Estimated by a model fitted to DFT

HoTl(110) [Pm-3m]/Gd2BiO2(103) [I4/mmm] by ML-r2SCAN+rVV10 → ideal work of separation 1.56 J/m2
YB4(100) [P4/mbm]/V3Sb(111) [Pm-3n] by ML-r2SCAN+rVV10 → ideal work of separation 3.12 J/m2
TiAl3(101) [I4/mmm]/Cr5B3(001) [I4/mcm] by ML-r2SCAN+rVV10 → ideal work of separation 4.43 J/m2
ZrSiSe(001) [P4/nmm]/Mg3NF3(100) [Pm-3m] by ML-r2SCAN+rVV10 (remark: this method failed a lab check: work of separation) → ideal work of separation 0.43 J/m2
Bi(0001) in contact with HfSi(111) by ML-r2SCAN+rVV10 (remark: this method has passed no lab check, and failed one on pairs that react) → ideal work of separation 0.91 J/m2
Pm-3m TbHg(100) on P63/mmc Zn(0001) by ML-r2SCAN+rVV10 → ideal work of separation 2.06 J/m2
Im-3m W(110) on R-3m PdCoO2(01-12) by ML-r2SCAN+rVV10 → ideal work of separation 3.77 J/m2
Bi2Se3(0001) [R-3m]/K2S3(110) [Cmc21] by ML-r2SCAN+rVV10 → ideal work of separation 0.23 J/m2